Surrogate-model predictions

ML-estimated HSE predicts that a N_C-Li_Si pair in 4H-CSi has an Eb (positive = bound) for (Li_Si–N_C)⁻ from Li_Si²⁻ + N_C⁺ of 2.23 eV.
surrogate HSE gives a Cu_i-Se_O pair in alpha-quartz O2Si (#154) an Eb (positive = bound) for (Se_O–Cu_i)²⁺ from Se_O⁺ + Cu_i⁺ of 0.13 eV.